The Bi–Al antisite pair in aluminum iron bismuth oxide (AlFeBi₂O₆) (P1) (charge: 0) was studied in ML-r²SCAN, where its energy cost of swapping two nearby atoms equals 1.78 eV. intermetallic FeCoNi (Cmmm) was studied in ML-r²SCAN, where its estimated band gap equals 0.00 eV. Within ML-r2SCAN with HSE06 band edges, 3C-SiC(110) contacted by ZrPd₃ (remark: this method failed a lab check) is found to have a Schottky barrier height for electrons of 0.65 eV. The (114) surface plane of titanium magnesium chloride (TiMgCl₂) (Imm2) was studied in ML-r²SCAN, where its surface energy σ equals 0.30 J/m². Rb₂KGaO(O₂)₂ (P1̄) was studied in ML-r2SCAN+rVV10, where its estimated band gap equals 3.19 eV. scandium vanadium oxide (Sc₂VO₅) (P2₁/m) was studied in ML-r2SCAN+U and HSE06, where its static dielectric constant ε0 equals 18.8. Within ML-r²SCAN, a neutral Cu vacancy in VCu4 (I4/m) (Cu-rich) is found to have a ΔEf of 1.31 eV. Within ML-r²SCAN, NaSc(SO4)2 (C2/m) is found to have a rigidity modulus of 26.3 GPa. Within ML-r²SCAN, lanthanum aluminum germanide (LaAlGe) (I4₁md) is found to have a rigidity modulus of 54 GPa. Within ML-HSE06 with spin–orbit coupling, the interface of InAlAs (In content 87.5%) with InGaP (In content 56.25%), coherently strained to (001)-oriented InP (remark: this method failed a lab check) is found to have a CBO (In₀.₅₆₂₅Ga₀.₄₃₇₅P − In₀.₈₇₅Al₀.₁₂₅As) of 0.45 eV. the interface of AlAsSb (Sb content 12.5%) with Al₀.₃₇₅Ga₀.₆₂₅As₀.₇₅P₀.₂₅, coherently strained to (001)-oriented In₀.₁₂₅Al₀.₈₇₅As was studied in ML-HSE06 with spin–orbit coupling (remark: this method failed a lab check), where its VBO (AlAs₀.₈₇₅Sb₀.₁₂₅ − Al₀.₃₇₅Ga₀.₆₂₅As₀.₇₅P₀.₂₅) equals -0.11 eV. Within ML-r²SCAN, ZnO(0001) contacted by PdPb₂ is found to have an interfacial energy γ of 1.01 J/m². barium erbium chloride (Ba₂ErCl₇) (Pmmm) was studied in ML-r2SCAN+rVV10 (remark: 4f levels left out), where its estimated band gap equals 4.94 eV. Within ML-r²SCAN, AuCoGeS₄ (Imma) is found to have an ε_inf of 13.4. the intermetallic Sc₂NiRh(001) surface (P4/mmm) was studied in ML-r²SCAN, where its surface energy σ equals 1.90 J/m². SmBO₃ (P1̄) was studied in ML-r²SCAN, where its ε_inf equals 3.43. Pb₆SiO₈ (P31c) was studied in ML-HSE, where its estimated band gap equals 3.20 eV. Zr₂As₂Se (P3̄m1) was studied in ML-r²SCAN (remark: without LO-TO splitting), where its highest Γ-point phonon frequency equals 241 cm^-1. The (001) surface of Rb2VNiSe4 (Fddd) was studied in ML-r²SCAN, where its IP equals 3.74 eV. cubic TaC(100) on Ta₃Sb₅(001) (Cmcm) was studied in ML-r2SCAN+rVV10 (remark: this method failed a lab check), where its W_sep equals 1.70 J/m². calcium gold antimonide (Ca₃Au₃Sb₂) (R3̄m) was studied in ML-r2SCAN+rVV10, where its B0 equals 60 GPa. cubic ScNiSb(110) contacted by monoclinic TaSb₂(001) was studied in ML-r2SCAN+rVV10 with HSE06 band edges (remark: this method failed a lab check), where its Schottky barrier height for electrons equals 0.29 eV. Within ML-r2SCAN+rVV10 with HSE06 band edges, CuZn(110)/Nb₂O₅(111) (B-type pentoxide type) is found to have a Schottky barrier height for electrons of 0.49 eV. Within ML-HSE, CoFe(AsO4)F (Cc) is found to have an estimated band gap of 3.14 eV. Na₃PO₃Se (P1̄) was studied in ML-HSEsol, where its estimated band gap equals 4.52 eV. amorphous Ta0.7Y0.3O2.2 on Si was studied in ML-r2SCAN with hybrid band edges (remark: a learned potential made the glass; this method failed a lab check), where its conduction band offset (CBO, Ta₀.₇Y₀.₃O₂.₂ relative to Si) equals 0.90 eV. Within ML-r²SCAN, the (101) surface of K2Rb4NpAu2CO9 (Pnnm) is found to have a surface energy σ of 0.35 J/m². Ba2CuTaS5 (Cmc21) was studied in ML-r2SCAN, from the Fermi surface, where its ⟨ħω_p⟩ equals 0.56 eV. Within ML-HSE, Nb_Ti in barium titanium sulfide (Ba₂TiS₄) (P2₁/m) (remark: further charges may be stable) is found to have an ε(+/0) − Ev of 2.54 eV. V_S⁰ in hafnium sulfide (HfS₃) (Cmme) (S-rich limit) was studied in ML-r2SCAN+rVV10, where its ΔEf equals 0.61 eV. intermetallic V₂CoNi₆ (P3̄1m) was studied in ML-r²SCAN, where its estimated band gap equals 0.00 eV. Within ML-r2SCAN and HSE06, Zr₂SiO₆ (P1̄) is found to have an ε_inf of 3.71.